Formula, Space group, Functional, Remark, Result
Si6AlC4, Pmma, ML-r2SCAN, -, bulk modulus 166 GPa
t-HfO2(101) on top of cubic ScN(100), -, ML-r²SCAN+rVV10, this method failed a lab check, work of separation 1.69 J/m²